{"compound": "CaSn₅", "space_group": "P3̄m1", "method": "ML-r²SCAN", "interband ε2 at 3 eV": 11.7}
{"compound": "Al₄MnY", "space_group": "Pmma", "method": "ML-r²SCAN", "light transmittance τv of a 10 nm layer [%]": 16.7}
{"compound": "Ca₂Fe₂N₅V", "space_group": "P2₁", "method": "ML-r²SCAN", "energy by which FM order is favored over the best competing order [meV per magnetic atom]": -415}
{"compound": "Ca3PdGe3", "space_group": "C2/m", "method": "ML-r²SCAN", "reflectivity at 633 nm [%]": 39.5}
{"compound": "AgPbSeF", "space_group": "Cmmm", "method": "ML-r²SCAN", "F_vib(600 K) [meV/atom]": -233}
{"compound": "Ca8IrBi2", "space_group": "C2/m", "method": "ML-r²SCAN", "best-axis ρλ [×10⁻¹⁶ Ω m²]": 41.1}
{"compound": "TaBe2Nb3Se2S6", "space_group": "Pnnm", "method": "ML-r2SCAN shifted to the HSE06 gap", "birefringence at a wavelength of 589 nm": 0.90}
{"compound": "GeLa₅O₂P₄S", "space_group": "P6̄", "method": "ML-r2SCAN+rVV10", "N(EF) including spin-orbit coupling [per eV per atom]": 0.136}
{"compound": "I4/mcm Cr₅B₃(001)/I4/mcm W₅Si₃(100) interface", "method": "ML-r2SCAN+rVV10", "work function of Cr₅B₃ minus that of W₅Si₃ [eV]": 0.31}
{"compound": "C14H14N2Na2O5", "space_group": "Pc", "method": "ML-r2SCAN+rVV10", "predicted direct band gap with SOC [eV]": 2.62}
{"compound": "SeSr₃", "space_group": "Cmmm", "method": "ML-r2SCAN+rVV10", "interband ε2 at 0.5 eV": 32.9}
{"compound": "NiVMo2", "space_group": "P4/mmm", "method": "ML-r²SCAN", "average sound speed v_avg [km s⁻¹]": 3.47}